| Crystal | Space group | System | Functional | Energy of formation [eV] |
|---|---|---|---|---|
| CsRhTe2 | R-3m | Vac(Rh)⁰ center, Rh-rich | ML-r²SCAN+rVV10 | 2.09 |
| CrPt3 | Pm-3m | Vac(Pt)⁰ center, Pt-rich | ML-r2SCAN | 1.59 |
| Ca16Se23 | P1 | neutral Ca vacancy, Ca-rich | ML-r2SCAN | 5.70 |
| CaCuF4 | I4/mcm | Vac(Cu)⁰ center, Cu-rich | ML-r2SCAN | 5.20 |
| CoFeAlS4 | P4_122 | Vac(S)⁰ center, S-rich | ML-r2SCAN | 2.75 |
| RhZnSb6 | Pn-3 | Vac(Zn)⁰ center, Zn-rich | ML-r2SCAN | 0.98 |
| BaMoO4 | I4_1/a | Vac(Ba)⁰ center, Ba-rich | ML-r2SCAN | 11.75 |
| Co17Se20 | P-1 | Vac(Se)⁰ center, Se-rich | ML-r2SCAN | 2.28 |